Within ML-r2SCAN with HSE06's shift, glassy Al-B-Si-O (cation ratio Al:B:Si = 70:27:3) (remark: a learned potential made the glass; this method failed a lab check) is found to have a predicted Tauc gap of 6.2 eV.

glassy (P0.5Nb0.5)2O5 was studied in ML-r2SCAN with HSE06's shift (remark: a learned potential made the glass; this method failed a lab check), where its predicted Tauc gap equals 4.2 eV.

amorphous B66Mg27La7 oxide was studied in ML-r2SCAN with HSE06's shift (remark: a learned potential made the glass; this method failed a lab check), where its predicted Tauc gap equals 6.9 eV.

Within ML-r2SCAN with HSE06's shift, glassy Sb-Se-S-As (31 at.% Se, 19 at.% S and 17 at.% As, balance Sb) (remark: a learned potential made the glass; this method failed a lab check) is found to have a predicted Tauc gap of 1.3 eV.

glassy Te-Se-Si (17 at.% Se and 15 at.% Si, balance Te) was studied in ML-r2SCAN with HSE06's shift (remark: a learned potential made the glass; this method failed a lab check), where its predicted Tauc gap equals 0.8 eV.

glassy Ta-Nb-Zr-O (cation ratio Ta:Nb:Zr = 53:41:6) was studied in ML-r2SCAN with HSE06's shift (remark: a learned potential made the glass; this method failed a lab check), where its predicted Tauc gap equals 4.3 eV.

Within ML-r2SCAN with HSE06's shift, glassy W-Al-O (cation ratio W:Al = 76:24) (remark: a learned potential made the glass; this method failed a lab check) is found to have a predicted Tauc gap of 4.2 eV.

amorphous Hf60Ta21Zr19 oxide was studied in ML-r2SCAN with HSE06's shift (remark: a learned potential made the glass; this method failed a lab check), where its predicted Tauc gap equals 5.0 eV.